ScNi$_2$Ga on a ZnSe(001) substrate by ML-r2SCAN with HSE06 band edges (remark: this method failed a lab check) → electron barrier 0.60 eV
a-Si$_{0.83}$Ta$_{0.14}$Ti$_{0.03}$O$_x$N$_y$ (N/(N+O) = 0.34) by ML-r2SCAN meta-GGA (remark: a learned potential made the glass) → estimated gap with tail states 2.26 eV
trigonal Y$_3$Ga$_5$ZrO$_{14}$ in P321 by ML-r2SCAN meta-GGA → electron effective mass 0.44 electron masses
Al(001)/B-terminated MgB$_2$(0001) by ML-r2SCAN+rVV10 (remark: this method failed a lab check) → work of separation 4.08 J/m²
Ba0.5Sr0.5HfO3/YLuO3 on SrZr0.5Hf0.5O3(001) by an ML model of a dielectric-dependent hybrid + SOC (remark: this method failed a lab check) → electron barrier from the first layer into the second 1.08 eV
RbLiSnP2O7 in Pmc21, (110) surface, from the bulk band edges by ML-r2SCAN meta-GGA → ionization energy 5.99 eV
monoclinic BaLaMgTaO$_6$ in Pc by ML-r2SCAN meta-GGA → electron effective mass 2.43 electron masses
amorphous Y54B46 oxide by ML-r2SCAN+rVV10 (remark: a learned potential made the glass) → density 4.17 g/cm³
monoclinic LiZn$_2$Fe in Pm, lithium–iron anti-site defect pair, charge: 0 by ML-r2SCAN meta-GGA → energy to exchange two nearby atoms -0.03 eV
BaRhF5 in P212121 by ML-r2SCAN meta-GGA → hole mass 19.8 m_e
rhombohedral Ba$_7$Ti(FeO$_3$)$_6$ in R-3 by ML-r2SCAN meta-GGA → electron effective mass 17.0 electron masses
TiB$_2$ on a β-Ga$_2$O$_3$(-201) substrate by ML-r2SCAN with HSE06 band edges (remark: this method failed a lab check) → electron barrier -0.16 eV